# Values estimated by a neural network for real and hypothetical materials (not simulated directly)

ML-r²SCAN predicts that amorphous Te55La35Zr10 oxide (remark: a learned potential made the glass) has a static dielectric constant of 18.
ML-r²SCAN predicts that amorphous Hf65Ta21Si14 oxide (remark: a learned potential made the glass) has a static dielectric constant of 16.
ML-r²SCAN gives Nb$_{0.76}$P$_{0.24}$O$_{1.726}$N$_{0.516}$ glass (remark: a learned potential made the glass) a static dielectric constant of 20.
ML-r²SCAN gives amorphous As46S54 (remark: a learned potential made the glass) a static dielectric constant of 9.
ML-r²SCAN gives amorphous P17Sb83 (remark: a learned potential made the glass) a static dielectric constant of 39.
ML-r²SCAN predicts that amorphous Al62Si38 oxynitride with 35% N (remark: a learned potential made the glass) has a static dielectric constant of 8.
ML-r²SCAN gives Y$_{0.63}$Sc$_{0.21}$Zr$_{0.09}$Hf$_{0.07}$O$_{0.79}$N$_{0.527}$ glass (remark: a learned potential made the glass) a static dielectric constant of 22.
ML-r²SCAN predicts that 60.4SiO$_2$·22.9SrO·12.5ZrO$_2$·4.2Al$_2$O$_3$ glass (remark: a learned potential made the glass) has a static dielectric constant of 8.
ML-r²SCAN predicts that amorphous Si22Ga78 (remark: a learned potential made the glass) has a static dielectric constant of 19.
ML-r²SCAN predicts that 61.8SiO$_2$·27B$_2$O$_3$·4.6La$_2$O$_3$·6.6CaO glass (remark: a learned potential made the glass) has a static dielectric constant of 5.3.
ML-r²SCAN predicts that 50.8Al$_2$O$_3$·41.3HfO$_2$·7.9Nb$_2$O$_5$ glass (remark: a learned potential made the glass) has a static dielectric constant of 13.
ML-r²SCAN gives Sn$_{23}$Ge$_{28}$Te$_{30}$S$_{19}$ glass (remark: a learned potential made the glass) a static dielectric constant of 36.